Machine-learning estimates, not calculations

Formula; Symmetry; Case; Method; Remark; Result
α-quartz silica; #154; complex of an interstitial lithium atom and an interstitial carbon atom (Liᵢ–Cᵢ); estimated HSE06; shallow levels aren't counted; (0/+) CTL above the VBM 3.97 eV
alpha-quartz germanium dioxide; #152; complex of an interstitial iron atom and a nitrogen substitutional on oxygen (Feᵢ–N_O); ML-predicted HSE06; shallow levels aren't counted; acceptor ionization energy (-/0) 4.93 eV
wurtzite GaN; P63mc; Si on Ga's site next to a vacancy of N; ML-estimated HSE06; shallow levels aren't counted; (2+/4+) CTL above the VBM 0.1 eV
θ-Al2O3; C2/m; Ge on Al's site next to Ti on Al's site; ML-estimated HSE06; shallow levels aren't counted; (+/2+) CTL above the VBM 3.07 eV
C; Fd-3m; As on C's site next to interstitial O; surrogate HSE06; shallow levels aren't counted; (-/+) CTL above the VBM 2.69 eV
wurtzite AlN; P63mc; Mn on Al's site next to Zn on Al's site; ML-predicted HSE06; shallow levels aren't counted; (0/+) CTL above the VBM 1.1 eV
4H-SiC; P63mc; interstitial C next to interstitial vanadium (V, which isn't a vacancy); estimated HSE06; shallow levels aren't counted; (2+/3+) CTL above the VBM 0.27 eV
bixbyite In2O3; Ia-3; Be on In's site next to C on O's site; ML-predicted HSE06; shallow levels aren't counted; (3+/5+) CTL above the VBM 1.94 eV
MgO (magnesium oxide); -; complex of an interstitial carbon atom and a gallium substitutional on oxygen (Cᵢ–Ga_O); ML-HSE06; shallow levels aren't counted; (2+/3+) CTL above the VBM 2.16 eV
monoclinic zirconia; -; complex of an interstitial beryllium atom and a carbon substitutional on oxygen (Beᵢ–C_O); surrogate HSE06; shallow levels aren't counted; (2-/0) CTL above the VBM 5.07 eV
GaAs (gallium arsenide); -; complex of an interstitial chromium atom and a tellurium substitutional on arsenic (Crᵢ–Te_As); ML-estimated HSE06; shallow levels aren't counted; (+/2+) CTL above the VBM 0.57 eV
monoclinic gallium oxide; -; complex of a tin substitutional on gallium and an oxygen antisite on the gallium site (Sn_Ga–O_Ga); estimated HSE06; shallow levels aren't counted; (2+/3+) CTL above the VBM 0.6 eV